Estimates, from a fitted model

Columns: ML-estimated formation enthalpy [eV per atom]; ML-estimated characteristic Debye temperature [K]
Cs2KBiBr6, -1.53, 130
BRh3, -0.23, 370
Y3AgB7, -0.62, 650
Ga6HgS10, -0.86, 270
GeAg2FeS4, -0.42, 240
B4.0531Al0.1689C, -0.11, 1400
YAgF4, -3.32, 320
Mg5Ge3, -0.32, 440
Hf2N2O, -2.47, 400
GaSeI, -0.71, 160
Sr5Pb3, -0.60, 170
Pt7Ag, 0.00, 250
Cr0.95Cu0.05O0.98, -1.93, 520
Cd4B, 0.05, 200
SrCu2, -0.06, 220
Tl3I10Cl, -0.36, 96
AuSi, -0.05, 230
RbLi2SnF5, -2.84, 280
CdBSiO4F, -2.67, 490
Ir2RuTb, -0.46, 230
CoFe2N4, -0.02, 500
TlFe3Br9, -0.76, 130
NiZn4, -0.18, 350
K2NaLuCl6, -2.42, 210